1. amorphous Si96Y4 oxynitride with 50% N: ML-r²SCAN+rVV10 (remark: a learned potential made the glass) formation energy E_f -1.94 eV atom⁻¹
2. Ti5Si5Se4S (I4mm): ML-HSE06 predicted band gap Eg 0.00 eV
3. (0001)-oriented Li2AlHO2 surface (P-3m1), from the bulk band edges: ML-r2SCAN ionization potential (IP) 4.56 eV
4. cubic RuGe(100) with a fcc Au(111) overlayer: ML-r²SCAN+rVV10 with HSE06 band edges (remark: this method failed a lab check) Ec − EF at the interface 0.35 eV
5. P63/mmc Mg(10-10) on I-42d CuBSe2(110): ML-r²SCAN+rVV10 with HSE06 band edges (remark: this method failed a lab check) Ec − EF at the interface 1.28 eV
6. amorphous Y2O3/Al2O3-doped SiO2 (8.7 mol% Y2O3 and 6.9 mol% Al2O3): ML-HSE06 (remark: a learned potential made the glass) predicted energy gap including band tails 5.93 eV
7. YSi6In5 (Cmmm): ML-r2SCAN formation enthalpy 0.02 eV atom⁻¹
8. Ir(110)/1L SnSe2: ML-r²SCAN+rVV10 with HSE06 band edges (remark: this method failed a lab check) Ec − EF at the interface 0.27 eV
9. tetragonal PdS(110)/cubic MgS(100) junction: ML-r²SCAN+rVV10 with HSE06 band edges band offset VBM(PdS) − VBM(MgS) 0.17 eV
10. SmTl2BPd6 (P4/mmm): ML-r2SCAN G-modulus 37.0 GPa
11. MgPdCuSn (F-43m), Pd and Mg on each other's sites, charge: 0: ML-r2SCAN site-exchange energy for two neighboring atoms 0.84 eV
12. AgCu2AlO4 (Pmn21): ML-HSE06 predicted band gap Eg 2.26 eV
13. CrSi3 electrode on SiO2: ML-r2SCAN (remark: a learned potential made the glass) work of separation W_sep without relaxation 0.51 J m⁻²
14. SrLu2Te4 (Pnma): ML-HSE06 predicted band gap Eg 1.39 eV
15. Ba3Ni4Ge2O14 (C2): ML-r²SCAN+U effective hole mass 7.8 m_0
16. RbMgH3 (rubidium magnesium hydride) (Pmmn), temperature: 300: ML-r2SCAN isotopically pure average lattice thermal conductivity at room temperature (r2SCAN, BTE) 4.2 W m⁻¹ K⁻¹
17. NiInTaO6 (P42nm): ML-r²SCAN+U CBM effective mass 1.27 m_0
18. Mg5PaBe3N7 (I23): ML-r2SCAN formation enthalpy -1.07 eV atom⁻¹
19. Sc8GaN6 (R-3): ML-r2SCAN intrinsic resistivity at 300 K 25.3 uOhm cm
20. trigonal PtS2(0001)/hexagonal GaN(10-10) junction: ML-r²SCAN+rVV10 with HSE06 band edges band offset VBM(PtS2) − VBM(GaN) 0.58 eV
21. Zn2TeSe (P-4m2), N_Se center: ML-HSE06 (remark: further charges may be stable) (0/−1) CTL above the VBM 0.04 eV
22. ScSb/AlGaN2(000-1) contact: ML-r²SCAN with HSE06 band edges (remark: this method failed a lab check) Ec − EF at the interface 1.55 eV
23. Ce6Sn4S17 (P-1): ML-HSE06 predicted band gap Eg 1.58 eV
24. BaSi2O5 (barium disilicate) (C2), neutral V_O center, O-rich: ML-r2SCAN formation energy 5.24 eV
25. V3Cr electrode on SiO2: ML-r2SCAN (remark: a learned potential made the glass) work of separation W_sep without relaxation 2.38 J m⁻²
26. (2-1-16)-oriented LiAgPb2F6 surface (R-3), from the bulk band edges: ML-HSE06 ionization potential (IP) 6.95 eV
27. amorphous Ge49Sb17Se34: ML-r²SCAN with HSE06's shift (remark: a learned potential made the glass; this method failed a lab check) predicted Tauc band gap 0.47 eV
28. CuGaSe2 (copper gallium selenide) (I-42d), Mg_Ga center, in the growth that favours it most: ML-r²SCAN with HSE06 band edges (remark: further charges may be stable) midgap formation energy 0.09 eV
29. Nb7As2S14 (P2_1): ML-r²SCAN, quasi-harmonic to first order mean linear thermal expansion coefficient at room temperature from r2SCAN 10.1 ×10⁻⁶ K⁻¹
30. SrPdWO6 (P312): ML-r2SCAN static dielectric constant κ 15.4
31. ZnO/In0.125Al0.8125Ga0.0625N interface (substrate: GaN(0001)): ML-HSE06 + spin-orbit coupling (remark: this method failed a lab check) band offset CBM(In0.125Al0.8125Ga0.0625N) − CBM(ZnO) 0.96 eV
32. (110)-oriented La2CuIn surface (P4/mmm): ML-r2SCAN electron work function 3.04 eV